{"compound": "CuAl(001)/CaCd2Sb2(0001)", "method": "ML-r2SCAN+rVV10", "remark": "this method failed a lab check", "W_sep [J m⁻²]": 1.49}